{"formula": "monoclinic KPt2Ge2", "sg": "C2/c, no. 15", "xc": "ML-r²SCAN", "cohesive energy [eV/atom]": 4.5}